Surrogate-model predictions

crystal  theory  remark  result
I4/mcm Mo5Si3(110) on Fm-3m Ni(111)  ML-estimated r2SCAN+rVV10  -  work of interfacial separation 4.22 J m⁻²
In(001) [I4/mmm] covered by Fe3O4(100) [Fd-3m]  ML-estimated r2SCAN+rVV10  -  work of interfacial separation 0.89 J m⁻²
Pt2Si(112) [I4/mmm] covered by Pd7Se4(110) [P2_12_12]  ML-estimated r2SCAN+rVV10  -  work of interfacial separation 2.36 J m⁻²
LaRhO3(001) [Pnma] covered by YP(100) [Fm-3m]  ML-estimated r2SCAN+rVV10  this method failed a lab check: work of separation  work of interfacial separation 1.61 J m⁻²
ZnSe(110) [F-43m] covered by Zr3Al3C5(0001) [P6_3/mmc]  ML-estimated r2SCAN+rVV10  this method failed a lab check: work of separation  work of interfacial separation 1.27 J m⁻²
Cu2GeTe3(121) [Imm2] covered by Hf3AlN(001) [Cmcm]  ML-estimated r2SCAN+rVV10  -  work of interfacial separation 2.3 J m⁻²
K(100) [Im-3m] covered by TaB2(0001) [P6/mmm]  ML-estimated r2SCAN+rVV10  -  work of interfacial separation 1.46 J m⁻²
ZrB12(100) [Fm-3m] covered by ScAs(100) [Fm-3m]  ML-estimated r2SCAN+rVV10  -  work of interfacial separation 2.24 J m⁻²
TaAs(001) [I4_1md] covered by Mo3Ga(100) [Pm-3n]  ML-estimated r2SCAN+rVV10  -  work of interfacial separation 5.58 J m⁻²
Fd-3m LaRu2(110) on P63/mmc Ta2AlC(0001)  ML-estimated r2SCAN+rVV10  -  work of interfacial separation 4.8 J m⁻²
In(001) [I4/mmm] covered by ThGe(100) [Fm-3m]  ML-estimated r2SCAN+rVV10  -  work of interfacial separation 1.27 J m⁻²
LaPd3(111) [Pm-3m] covered by Cr(110) [Im-3m]  ML-estimated r2SCAN+rVV10  -  work of interfacial separation 3.11 J m⁻²
Ca2AsI(0001) [R-3m] covered by La3TaO7(110) [Cmcm]  ML-estimated r2SCAN+rVV10  -  work of interfacial separation 0.83 J m⁻²
CoAl(110) in contact with SrSnO3(001)  ML-estimated r2SCAN+rVV10  this method failed a lab check: a work of adhesion's change between two substrates  work of separation (WoS) 2.42 J m⁻²
GdAlO3(001) [Pnma] covered by CuAlS2(110) [I-42d]  ML-estimated r2SCAN+rVV10  -  work of interfacial separation 1.79 J m⁻²
Pt2Ge(10-10) [P-62m] covered by ScGe(010) [Cmcm]  ML-estimated r2SCAN+rVV10  -  work of interfacial separation 2.91 J m⁻²
Nd(0001) [P6_3/mmc] covered by Hf2Te(001) [C2/m]  ML-estimated r2SCAN+rVV10  -  work of interfacial separation 1.67 J m⁻²
Ru(0001) [P6_3/mmc] covered by BaNb7O9(001) [P4/mmm]  ML-estimated r2SCAN+rVV10  -  work of interfacial separation 1.79 J m⁻²
P-62m Pd2Si(0001) on Fd-3m PrMg2(111)  ML-estimated r2SCAN+rVV10  -  work of interfacial separation 3.06 J m⁻²
Pt(001) on CoSi(110) (FeSi structure)  ML-estimated r2SCAN+rVV10  this method has passed no lab check, and failed one on pairs that react  work of separation (WoS) 4.2 J m⁻²
YH2(111) [Fm-3m] covered by TiTc(100) [Pm-3m]  ML-estimated r2SCAN+rVV10  -  work of interfacial separation 2.78 J m⁻²
MgB9N(0001) [R-3m] covered by In(101) [I4/mmm]  ML-estimated r2SCAN+rVV10  this method failed a lab check: work of separation  work of interfacial separation 1.28 J m⁻²
V(110) in contact with YB2(10−11)  ML-estimated r2SCAN+rVV10  this method has passed no lab check, and failed one on pairs that react  work of separation (WoS) 3.74 J m⁻²
P4/mmm FePt(101) on I4/mmm TiAl3(001)  ML-estimated r2SCAN+rVV10  -  work of interfacial separation 4.12 J m⁻²
ZrO2(100) [Pca2_1] covered by ZnAs(100) [Pbca]  ML-estimated r2SCAN+rVV10  -  work of interfacial separation 0.68 J m⁻²
Ce(111) in contact with TiSi(110)  ML-estimated r2SCAN+rVV10  this method has passed no lab check, and failed one on pairs that react  work of separation (WoS) 2.54 J m⁻²
Li2CeP2(10-11) [P-3m1] covered by Ti(10-10) [P6_3/mmc]  ML-estimated r2SCAN+rVV10  this method failed a lab check: work of separation  work of interfacial separation 2.83 J m⁻²
ZnSe(110) [F-43m] covered by Na(110) [Im-3m]  ML-estimated r2SCAN+rVV10  this method failed a lab check: work of separation  work of interfacial separation 0.69 J m⁻²
Zn(0001) in contact with Ti-ended Ti2SC(0001)  ML-estimated r2SCAN+rVV10  this method has passed no lab check, and failed one on pairs that react  work of separation (WoS) 3.33 J m⁻²
Na2S(111) [Fm-3m] covered by TaB2(0001) [P6/mmm]  ML-estimated r2SCAN+rVV10  this method failed a lab check: work of separation  work of interfacial separation 0.67 J m⁻²
P42/mnm TaO2(110) on P63/mmc ScTe(10-11)  ML-estimated r2SCAN+rVV10  -  work of interfacial separation 1.95 J m⁻²
AlNbO4(20-1) [C2/m] covered by PdGe(011) [Pnma]  ML-estimated r2SCAN+rVV10  this method failed a lab check: work of separation  work of interfacial separation 0.49 J m⁻²